Approximate values from a learned model for known or invented materials (not calculations)

ML-r2SCAN gives the (201) Li1 O12 Ta12 surface (Pmm2) a surface energy of 1.9 J/m².
ML-r2SCAN+rVV10 with HSE06 band edges gives I41md NbP(103) on Pnma Cd2GeAs4(100) (remark: this method failed a lab check) an electron barrier of 0.5 eV.